## MgSnO3 (P2_1/c, #14), at 300 K
ML-r2SCAN results
isotope-pure lattice thermal conductivity (LTC): 7.9 W/(m K)

## Fe2Te (P6_3/mmc, #194)
ML-PBEsol + SOC results
room-temperature resistivity: 68 micro-ohm cm

## CuV2O6 (C2/m, #12)
ML-r2SCAN and HSE06 results
ion-clamped dielectric constant: 4.89

## Ni2In3/β-Ga2O3 (001) Schottky junction
ML-r2SCAN results
interfacial energy γ: 1.38 J m-2